Surrogate-model predictions

hexagonal ZrNi3(10-10)/cubic YSb(100) / surrogate r2SCAN+rVV10 / ideal work of separation (W_sep): 2.4 J m⁻²
baddeleyite-structured HfO2(001) with a CuAu(101) overlayer / surrogate r2SCAN+rVV10 (remark: this method failed a lab check: a work of adhesion's change between two substrates) / separation work: 1.05 J m⁻²
TiSi2(010) (Cmcm)/cubic RbF(100) / surrogate r2SCAN+rVV10 (remark: this method failed a lab check: work of separation) / ideal work of separation (W_sep): 0.53 J m⁻²
Pm-3m ScAl3(100) on P63/mmc WSe2(0001) / surrogate r2SCAN+rVV10 (remark: this method failed a lab check: work of separation) / ideal work of separation (W_sep): 0.54 J m⁻²
Pm-3m MgPd(100) on C2/m MnPS3(001) / surrogate r2SCAN+rVV10 (remark: this method failed a lab check: work of separation) / ideal work of separation (W_sep): 1.1 J m⁻²
cubic YPt3(111)/orthorhombic Ca2SiO4(010) / surrogate r2SCAN+rVV10 (remark: this method failed a lab check: work of separation) / ideal work of separation (W_sep): 1.42 J m⁻²
orthorhombic YGe3(010)/spinel ZnCr2O4(100) / surrogate r2SCAN+rVV10 (remark: this method failed a lab check: work of separation) / ideal work of separation (W_sep): 3.08 J m⁻²
orthorhombic FeB(210)/cubic FeNi3(100) / surrogate r2SCAN+rVV10 / ideal work of separation (W_sep): 4.51 J m⁻²